A fitted model's guesses for materials that may not exist (not simulated directly).

K2Na3B3 in P-4m2, no. 115 / ML-r²SCAN / root-mean-square Fermi velocity 4.46 ×10⁵ m/s
Hf3Sn4Sb2 in C2 / ML-r²SCAN / root-mean-square Fermi velocity 6.10 ×10⁵ m/s
Mg2Pd5Cu in I4/mmm, no. 139 / ML-r²SCAN / root-mean-square Fermi velocity 5.18 ×10⁵ m/s
Ag3Au4Zn4 in P-1 / ML-r²SCAN / root-mean-square Fermi velocity 11.6 ×10⁵ m/s
Ba6AgAu in R-3, no. 148 / ML-r²SCAN / root-mean-square Fermi velocity 2.62 ×10⁵ m/s
Na3Pt20 in Cmmm / ML-r²SCAN / root-mean-square Fermi velocity 4.03 ×10⁵ m/s
ZrOsO in P-62m, no. 189 / ML-r²SCAN / root-mean-square Fermi velocity 4.31 ×10⁵ m/s
CrAuRu4 in P4/mcc, no. 124 / ML-r²SCAN / root-mean-square Fermi velocity 4.18 ×10⁵ m/s
CaY4Mg5 in P4/mmm / ML-r²SCAN / root-mean-square Fermi velocity 3.45 ×10⁵ m/s
Nb5VNi4 in C2/m, no. 12 / ML-r²SCAN / root-mean-square Fermi velocity 2.64 ×10⁵ m/s
ScAl3Ga3Fe2 in Pmm2 / ML-r²SCAN / root-mean-square Fermi velocity 2.86 ×10⁵ m/s
V3Fe2Pd3 in Immm, no. 71 / ML-r²SCAN / root-mean-square Fermi velocity 2.97 ×10⁵ m/s
Ag2RuBr6 in R-3, no. 148 / ML-r2SCAN+rVV10 / root-mean-square Fermi velocity 1.37 ×10⁵ m/s
TaRh6Ga5 in P-1, no. 2 / ML-r²SCAN / root-mean-square Fermi velocity 4.73 ×10⁵ m/s
CaCu8Sn3 in P3m1, no. 156 / ML-r²SCAN / root-mean-square Fermi velocity 6.29 ×10⁵ m/s
Mg6Ti3AlGa11Au9 in Pmmm, no. 47 / ML-r²SCAN / root-mean-square Fermi velocity 5.82 ×10⁵ m/s
K5CrSb2 in I4/mcm, no. 140 / ML-r²SCAN / root-mean-square Fermi velocity 2.33 ×10⁵ m/s
V3MoIr12 in P4/mmm, no. 123 / ML-r²SCAN / root-mean-square Fermi velocity 5.15 ×10⁵ m/s
BaAu2Cd5 in Immm, no. 71 / ML-r²SCAN / root-mean-square Fermi velocity 7.79 ×10⁵ m/s
ScRh2IrGe4 in R-3m / ML-r²SCAN / root-mean-square Fermi velocity 5.68 ×10⁵ m/s
Sr4NaYCu4Ga2O14 in C2, no. 5 / ML-r²SCAN / root-mean-square Fermi velocity 3.86 ×10⁵ m/s
MgOs3B2 in P6/mmm, no. 191 / ML-r²SCAN / root-mean-square Fermi velocity 4.15 ×10⁵ m/s
V5IrW3O18 in P3m1, no. 156 / ML-r²SCAN / root-mean-square Fermi velocity 1.29 ×10⁵ m/s
Zr3NiGe3 in C2/m, no. 12 / ML-r²SCAN / root-mean-square Fermi velocity 2.70 ×10⁵ m/s
CrGe3Te5 in P3m1, no. 156 / ML-r2SCAN+rVV10 / root-mean-square Fermi velocity 3.83 ×10⁵ m/s
Ca8MgAu2 in C2/m / ML-r²SCAN / root-mean-square Fermi velocity 3.29 ×10⁵ m/s
CaIn2Fe5Co2Ag in Cmcm / ML-r²SCAN / root-mean-square Fermi velocity 4.15 ×10⁵ m/s
Ni6AgSi2 in Immm, no. 71 / ML-r²SCAN / root-mean-square Fermi velocity 2.95 ×10⁵ m/s
Ti2Co3In in P6_3/mmc, no. 194 / ML-r²SCAN / root-mean-square Fermi velocity 2.00 ×10⁵ m/s
AlTl5Co3Ir3 in Pm, no. 6 / ML-r²SCAN / root-mean-square Fermi velocity 4.37 ×10⁵ m/s
SrNi3Te3 in R-3, no. 148 / ML-r2SCAN+rVV10 / root-mean-square Fermi velocity 2.81 ×10⁵ m/s
MnRh2Hg in P2_1/m, no. 11 / ML-r²SCAN / root-mean-square Fermi velocity 3.44 ×10⁵ m/s